Machine-learning estimates (not first-principles results)

Within ML-r²SCAN, the (Fe_Ge + Ge_Fe) defect complex in SrFe₂Re₇Ge₂B₃ (I4/mmm, no. 139) (charge: 0) is found to have an antisite pair formation energy (nearby sites) of 1.31 eV.